ML-DFT (r2SCAN) predicts that a (110) slab of Nb₅Mn₃F₁₆ (P4̄2₁m, No. 113) has a surface energy per unit area of 0.49 J m-2. ML-r2SCAN+rVV10 predicts that the (111) surface of Mg2BeLa2C3 (Amm2) has a surface energy per unit area of 1.11 J m-2.